Surrogate-model predictions

compound, space group, system, method, result
zinc-blende InP, -, "phosphorus-vacancy-assisted migration of phosphorus-site chlorine, charge state -1", ML-DFT-r2SCAN, migration barrier 2.23 eV
monoclinic ZrO2, "P21/c, #14", boron-carbon pair (B_Zr–C_Zr), ML-predicted DFT-HSE06, E_bind (> 0 is attractive) for (B_Zr-C_Zr)^3+ from B_Zr^2+ + C_Zr^+ 1.34 eV